# Approximate values from a learned model for real and hypothetical materials (not calculations)

formula & space group & functional & result \\
\hline
triclinic MoNiO4 & P-1, No. 2 & ML-r2SCAN+U+rVV10 & E(lowest non-FM order) − E(FM) -6 meV per magnetic atom \\
monoclinic Bi7Ag7Zn8LuLiTe24 & P2, No. 3 & ML-DD-r2SCANH with spin-orbit coupling & lowest direct band-to-band transition energy minus band gap in DD-r2SCANH 0.075 eV \\
tetragonal FeZnAl2Te5 & I-42m, No. 121 & ML-r2SCAN and r2SCAN+rVV10 & normal-incidence reflectance below the band gap 0.220 \\
monoclinic BiNiAs & P21/c, No. 14 & ML-r²SCAN & ρλ along the worst axis 20.9 ×10⁻¹⁶ Ω m² \\